Estimated by a model fitted to DFT

## polar orthorhombic HfO2, nearest-neighbor pair of Sr in place of one Hf atom and Si substituting for O
ML-estimated HSE06 results
remark: shallow levels aren't counted
thermodynamic 0/-2 level above the valence band: 3.41 eV